- film of orthorhombic Cr3C2 (001) on trigonal BaMg2As2 (0001): ML-r²SCAN+rVV10 (remark: this method failed a lab check) work of separation per unit area 1.84 J m⁻²
- Cu3O2(O2) (C2/c): ML-r²SCAN+U incompressibility 110 GPa
- C2/c LaNbO4(22-1) on F-43m HoNiSb(110): ML-r²SCAN+rVV10 with HSE06 band edges (remark: 4f levels left out) E_v(LaNbO4) - E_v(HoNiSb) -4.18 eV
- Mo-ended Mo3Si (001) (A15 structure)/Pb (111) interface: ML-r²SCAN+rVV10 (remark: this method failed a lab check) interface separation energy 2.02 J m⁻²
- RuNi2FeZn2Ho (Pmma): ML-r2SCAN enthalpy of formation -0.27 eV atom⁻¹
- hexagonal Tb (10-10) on a cubic In2O3 (100) substrate: ML-r²SCAN+rVV10 with HSE06 band edges (remark: this method failed a lab check; 4f levels left out) n-type SBH -0.70 eV
- Tb2MgGe2 (P4/mbm), (111) surface: ML-PBEsol WF 3.78 eV
- amorphous (Ta2O5)0.77(K2O)0.23: ML-r2SCAN (remark: a learned potential made the glass) static k value 16.4
- I41/amd TiO2(112) on Pmc21 InGaN2(100) [wurtzite (11-20)], fit 2: ML-r²SCAN+rVV10 with HSE06 band edges E_v(TiO2) - E_v(InGaN2) -1.55 eV
- SiSn3Se6S2 (P4_2/mnm): ML-r²SCAN+rVV10 hole effective mass m_p* 1.08 m_0
- ScGa7N8 (Cm), Co on Sc's site: ML-HSE06 (remark: further charges may be stable) trap level E_t − E_v (0/-1) 1.86 eV
- Hg0.5Cd0.5Te–AlSb heterointerface, coherently strained to (110)-oriented InSb: ML-HSE06 + SOC (remark: this method failed a lab check) E_c(AlSb) - E_c(Hg0.5Cd0.5Te) 0.77 eV